Within ML-r2SCAN with HSE06's shift, amorphous bismuth barium oxide (Ba/(Bi+Ba) = 0.37) (remark: a learned potential made the glass; this method failed a lab check) is found to have an estimated optical band gap E_g from the Tauc plot of 3.05 eV.
amorphous Ge-Se-Te (41 at.% Se and 15 at.% Te, balance Ge) was studied in ML-r2SCAN with HSE06's shift (remark: a learned potential made the glass; this method failed a lab check), where its estimated optical band gap E_g from the Tauc plot equals 0.81 eV.
Within ML-r2SCAN with HSE06's shift, amorphous Hf55La25Si20 oxide (remark: a learned potential made the glass; this method failed a lab check) is found to have an estimated optical band gap E_g from the Tauc plot of 5.73 eV.
amorphous Si59Al29Ca12 oxide was studied in ML-r2SCAN with HSE06's shift (remark: a learned potential made the glass; this method failed a lab check), where its estimated optical band gap E_g from the Tauc plot equals 6.71 eV.
Within ML-r2SCAN with HSE06's shift, amorphous silicon sodium zinc oxide (Na/(Si+Na+Zn) = 0.22, Zn/(Si+Na+Zn) = 0.06) (remark: a learned potential made the glass; this method failed a lab check) is found to have an estimated optical band gap E_g from the Tauc plot of 5.75 eV.
Within ML-r2SCAN with HSE06's shift, amorphous La-Al-O (cation ratio La:Al = 68:32) (remark: a learned potential made the glass; this method failed a lab check) is found to have an estimated optical band gap E_g from the Tauc plot of 5.31 eV.
Within ML-r2SCAN with HSE06's shift, amorphous Ge42Sn16S24Nb18 (remark: a learned potential made the glass; this method failed a lab check) is found to have an estimated optical band gap E_g from the Tauc plot of 0.91 eV.
Within ML-r2SCAN with HSE06's shift, amorphous tantalum lutetium oxide (Lu/(Ta+Lu) = 0.42) (remark: a learned potential made the glass; this method failed a lab check) is found to have an estimated optical band gap E_g from the Tauc plot of 4.87 eV.
amorphous Ti36Si35Sr29 oxynitride with 45% N was studied in ML-r2SCAN with HSE06's shift (remark: a learned potential made the glass; this method failed a lab check), where its estimated optical band gap E_g from the Tauc plot equals 3.46 eV.
amorphous Nb50Si30Hf20 oxide was studied in ML-r2SCAN with HSE06's shift (remark: a learned potential made the glass; this method failed a lab check), where its estimated optical band gap E_g from the Tauc plot equals 4.44 eV.
Within ML-r2SCAN with HSE06's shift, amorphous Hf69Te31 oxynitride with 50% N (remark: a learned potential made the glass; this method failed a lab check) is found to have an estimated optical band gap E_g from the Tauc plot of 2.83 eV.
Within ML-r2SCAN with HSE06's shift, amorphous Al41Mn35Zr24 oxide (remark: a learned potential made the glass; this method failed a lab check) is found to have an estimated optical band gap E_g from the Tauc plot of 3.94 eV.
Within ML-r2SCAN with HSE06's shift, amorphous Ge-S-Te-Si (26 at.% S, 22 at.% Te and 6 at.% Si, balance Ge) (remark: a learned potential made the glass; this method failed a lab check) is found to have an estimated optical band gap E_g from the Tauc plot of 0.60 eV.
amorphous Hf48Zr23Y16Si13 oxide was studied in ML-r2SCAN with HSE06's shift (remark: a learned potential made the glass; this method failed a lab check), where its estimated optical band gap E_g from the Tauc plot equals 5.43 eV.
amorphous Se-Te-Sn (37 at.% Te and 13 at.% Sn, balance Se) was studied in ML-r2SCAN with HSE06's shift (remark: a learned potential made the glass; this method failed a lab check), where its estimated optical band gap E_g from the Tauc plot equals 0.83 eV.
amorphous Al69Zr17Zn14 oxynitride with 39% N was studied in ML-r2SCAN with HSE06's shift (remark: a learned potential made the glass; this method failed a lab check), where its estimated optical band gap E_g from the Tauc plot equals 3.88 eV.